Output of a DFT surrogate (not first-principles results):

According to ML-r2SCAN, SiCaAg2Cu (Imm2, No. 44) has an absorption cross section per unit volume of a small sphere in water from 700 to 1350 nm of 7.23 μm²/μm³.
According to ML-r2SCAN+rVV10, TiTaF6 (C2/m, No. 12) has a second-order elastic constant C66 of 11.9 GPa.